- Gd2Tl3RhBr3Cl9 (space group P21, monoclinic): ML-r2SCAN+rVV10 shear modulus of elasticity 8.9 GPa
- potassium zinc vanadium oxide (KZnVO4) (space group Cmcm, orthorhombic): ML-r2SCAN shear modulus of elasticity 28.2 GPa
- intermetallic NiGaAl (space group Cmce, orthorhombic): ML-r2SCAN shear modulus of elasticity 68 GPa
- K2Cu3Te2Br (space group R-3m, rhombohedral): ML-r2SCAN+rVV10 shear modulus of elasticity 12.6 GPa